Estimates for ideal, clean interfaces

Compound	Theory	Remark	Result
B20 PdGa(100)/hexagonal Hf(10-10)	ML-estimated r2SCAN+rVV10	-	ideal work of separation (W_sep) 3.8 J/m^2
tetragonal Zr2Ni(110)/tetragonal CoSn2(110)	ML-estimated r2SCAN+rVV10	-	ideal work of separation (W_sep) 4.16 J/m^2
monoclinic NbSb2(001)/antiperovskite Sr3BiN(110)	ML-estimated r2SCAN+rVV10	this method failed a lab check: work of separation	ideal work of separation (W_sep) 1.05 J/m^2
B20 PdGa(100)/rhombohedral KErS2(0001)	ML-estimated r2SCAN+rVV10	this method failed a lab check: work of separation	ideal work of separation (W_sep) 0.35 J/m^2
D03 LaMg3(110)/cubic Sc3InN(100)	ML-estimated r2SCAN+rVV10	-	ideal work of separation (W_sep) 1.84 J/m^2
tetragonal RbAlF4(001)/hexagonal AlN(10-10)	ML-estimated r2SCAN+rVV10	-	ideal work of separation (W_sep) 0.27 J/m^2
cubic PdCu3(111)/hexagonal Ru7B3(10-10)	ML-estimated r2SCAN+rVV10	-	ideal work of separation (W_sep) 3.82 J/m^2
half-Heusler ZrCoBi(110)/cubic La2Hf2O7(110)	ML-estimated r2SCAN+rVV10	-	ideal work of separation (W_sep) 0.94 J/m^2
hexagonal Hf(0001)/orthorhombic AlGaN2(010) [wurtzite (10-10)]	ML-estimated r2SCAN+rVV10	this method failed a lab check: work of separation	ideal work of separation (W_sep) 3.21 J/m^2
tetragonal Ta3B2(100)/orthorhombic SrH2(011)	ML-estimated r2SCAN+rVV10	this method failed a lab check: work of separation	ideal work of separation (W_sep) 2.35 J/m^2
rhombohedral Y2C(0001)/cubic GaSb(110)	ML-estimated r2SCAN+rVV10	this method failed a lab check: work of separation	ideal work of separation (W_sep) 2.07 J/m^2
trigonal TiTe2(0001)/marcasite-type NiSb2(010)	ML-estimated r2SCAN+rVV10	-	ideal work of separation (W_sep) 0.39 J/m^2
Ima2 Ba2In2O5(100) on Cmce Ba2PdF6(100)	ML-estimated r2SCAN+rVV10	-	ideal work of separation (W_sep) 1.8 J/m^2
cubic TbHg(110)/orthorhombic Ni2Ge(100)	ML-estimated r2SCAN+rVV10	-	ideal work of separation (W_sep) 2.74 J/m^2
P4/mmm NbIr(101) on I4/mcm CuAl2(211)	ML-estimated r2SCAN+rVV10	-	ideal work of separation (W_sep) 3.84 J/m^2
orthorhombic Zr3AlN(021)/rhombohedral As(0001)	ML-estimated r2SCAN+rVV10	-	ideal work of separation (W_sep) 2.28 J/m^2
P63/mmc Ti2GaN(0001) on Pm-3m LaCd(110)	ML-estimated r2SCAN+rVV10	-	ideal work of separation (W_sep) 2.82 J/m^2
P213 PdGa(111) on Fm-3m Cu(111)	ML-estimated r2SCAN+rVV10	-	ideal work of separation (W_sep) 2.83 J/m^2
hexagonal WB2(0001)/orthorhombic TiSi(110)	ML-estimated r2SCAN+rVV10	-	ideal work of separation (W_sep) 4.28 J/m^2
Pbcn W2C(101) on P-3m1 Ge2As2Te5(0001)	ML-estimated r2SCAN+rVV10	this method failed a lab check: work of separation	ideal work of separation (W_sep) 2.5 J/m^2
Im-3m Li(110) on P-3m1 Ba3MgNb2O9(01-11)	ML-estimated r2SCAN+rVV10	this method failed a lab check: work of separation	ideal work of separation (W_sep) 1.55 J/m^2
Y(0001) deposited on SrF2(111) (fluorite structure)	ML-estimated r2SCAN+rVV10	this method failed a lab check: a work of adhesion's change between two substrates	separation work 0.68 J/m^2
Fm-3m Cu(111) on I41/amd Sn(100)	ML-estimated r2SCAN+rVV10	-	ideal work of separation (W_sep) 2.06 J/m^2
orthorhombic InS(010)/cubic CdTe(110)	ML-estimated r2SCAN+rVV10	-	ideal work of separation (W_sep) 0.49 J/m^2
monoclinic Sr2Ru3O10(10-1)/L21 Co2FeAl(100)	ML-estimated r2SCAN+rVV10	-	ideal work of separation (W_sep) 4 J/m^2
CsCl-type TmTl(111)/fcc Pd(100)	ML-estimated r2SCAN+rVV10	-	ideal work of separation (W_sep) 3.86 J/m^2
Pm-3n V3Ge(100) on I4/mcm Pt3Ge(101)	ML-estimated r2SCAN+rVV10	-	ideal work of separation (W_sep) 4.25 J/m^2
C15 LuIr2(111)/rhombohedral NaNO3(0001)	ML-estimated r2SCAN+rVV10	this method failed a lab check: work of separation	ideal work of separation (W_sep) 2.07 J/m^2
hexagonal WN(10-10)/fcc Cu(110)	ML-estimated r2SCAN+rVV10	-	ideal work of separation (W_sep) 2.01 J/m^2
hexagonal Hf(10-11)/monoclinic Co2Al9(101)	ML-estimated r2SCAN+rVV10	-	ideal work of separation (W_sep) 3.64 J/m^2
hexagonal CdSe(11-20)/rhombohedral Bi2Te2S(0001)	ML-estimated r2SCAN+rVV10	-	ideal work of separation (W_sep) 0.21 J/m^2
cubic Li3Sb(111)/orthorhombic AgCuS(100)	ML-estimated r2SCAN+rVV10	-	ideal work of separation (W_sep) 0.83 J/m^2